Predictions of a model fitted to DFT for known or invented materials.

Within ML-r²SCAN+U, InSn2V3(PO4)6 [P1, No. 1] is found to have a spacing between the uppermost valence band and the next one of like spin of 0.035 eV.

Within ML-r²SCAN+rVV10, As4O5 [P21, No. 4] is found to have a net magnetization of 0.000 μ_B/atom.

BAg2 [I4/mmm, No. 139] was studied in ML-r2SCAN meta-GGA, where its ratio of absorption cross-section to particle volume for a small sphere suspended in water at wavelengths of 400 to 700 nm equals 25.4 μm²/μm³.

LiInGaSe3 [P-1, No. 2] was studied in ML-r²SCAN+rVV10, where its gravimetric heat capacity at constant volume (298 K) equals 0.328 J/g·K.

Within ML-r2SCAN meta-GGA, Rb3BaCa5Cr3H24 [Ibca] is found to have an electron DOS effective mass of 2.7 mₑ.

ScRh2Ga [P4/mmm, No. 123] was studied in ML-r2SCAN meta-GGA, where its vF,rms equals 5.48 ×10⁵ m/s.

Al5In3Ag10Au2S20 [P-1, No. 2] was studied in ML-r2SCAN meta-GGA, where its m*_pol (electron) equals 0.90 mₑ.

Within ML-r²SCAN+rVV10, CsRbBeBr4 [P21/m] is found to have a m*_DOS,h of 4.3 mₑ.